Machine-learning estimates, not calculations

crystal  space group  system  method  remark  result
alpha-Al2O3  R-3c  Br on O's site next to a vacancy of O  estimated DFT-HSE06  shallow levels aren't counted  transition level above valence band (+2/+1) 3.48 eV
antiferrodistortive SrTiO3  -  complex of iron at the titanium position and indium at the titanium position  ML-estimated DFT-HSE06  shallow levels aren't counted  transition level above valence band (0/-2) 0.94 eV
hexagonal La2O3  P-3m1  F on O's site next to Sr on La's site  surrogate DFT-HSE06  shallow levels aren't counted  transition level above valence band (0/-2) 5.11 eV
baddeleyite (ZrO2)  -  complex of titanium at the zirconium position and tungsten at the zirconium position  ML-DFT-HSE06  shallow levels aren't counted  transition level above valence band (+1/0) 3.48 eV
InGaZnO4  P2/m, #10  complex of calcium at the gallium position and magnesium at the gallium position, ordered alloy  estimated DFT-HSE06  shallow levels aren't counted  transition level above valence band (+1/0) 0.22 eV
anatase (TiO2)  -  complex of zinc at the titanium position and zinc at the titanium position  estimated DFT-HSE06  shallow levels aren't counted  transition level above valence band (+1/0) 0.67 eV
β-Ga2O3  C2/m  Cl on O's site next to Nb on Ga's site  ML-DFT-HSE06  shallow levels aren't counted  transition level above valence band (+3/+2) 2.39 eV
diamond cubic Si  -  complex of chlorine in an interstitial position and vanadium in an interstitial position  ML-DFT-HSE06  shallow levels aren't counted  transition level above valence band (+2/+1) 0.43 eV